Neural-network predictions for known or invented materials.

We ran ML-r²SCAN on BaY4Pd5 [P4/mmm] and found that its bulk modulus is 74 GPa. When orthorhombic Pd3Te2(010)/hexagonal niobium nitride (10-10), lattice match 2 is calculated with ML-r²SCAN+rVV10 (remark: this method failed a lab check), the work of separation is 1.29 J/m². We ran ML-r²SCAN with HSE06 band edges on In on Cd's site in CdZn4Se5 [R3m] (remark: further charges may be stable) and found that its transition level above valence band (+1/0) is 1.91 eV. We ran ML-r²SCAN on a pair of S_Sn and Sn_S antisite defects in SnCu8S8 [P3, no. 143] (charge: 0) and found that its energy to exchange two nearby atoms is 2.47 eV. When cubic TbNiSb(100) on top of hexagonal copper scandium oxide (11-20) is calculated with ML-r²SCAN+rVV10 with HSE06 band edges (remark: 4f levels left out), the valence offset (film less substrate) is 2.06 eV. We ran ML-HSE06 on PbAlPS4 [Pnma, no. 62] and found that its predicted band gap is 2.41 eV. We ran ML-r²SCAN on the (0001) face of GaCuSrSi2 [P-6m2, no. 187] and found that its surface energy is 1.00 J/m2. When As_P in indium phosphide (InP) [F-43m, no. 216] is calculated with ML-r²SCAN+rVV10 with HSE06 band edges (remark: further charges may be stable), the transition level above valence band (0/-1) is 1.80 eV. We ran ML-r²SCAN+U on MgMnAu2O6 [C2/c] and found that its bulk modulus is 129 GPa. When amorphous As29Sb31Ge11Te18Se11 is calculated with ML-r²SCAN+D3 (remark: a learned potential made the glass), the predicted gap without tail states is 1.07 eV. We ran ML-r²SCAN+rVV10 on bilayer Ni2PTe2 (remark: this method failed a lab check) and found that its work of separation is 0.361 J/m². When interstitial H in Cu2WS4 [I-42m] is calculated with ML-DD-RSH-CAM (remark: further charges may be stable), the transition level above valence band (+1/0) is 1.43 eV. When Mg2Al2Ba [P4/nmm, no. 129] is calculated with ML-PBEsol+SOC, the phonon-limited resistivity at 300 K is 30.7 μΩ cm. When the (10-11) face of V2Ba3S8 [R-3m, no. 166] is calculated with ML-r²SCAN+rVV10, the surface energy is 0.45 J/m2. When amorphous As39B5Se42Te14 is calculated with ML-r²SCAN (remark: a learned potential made the glass), the static dielectric constant is 13.4. We ran ML-r²SCAN on Hf3ScC4 [P2/m, no. 10] and found that its plasma frequency is 5.10 eV.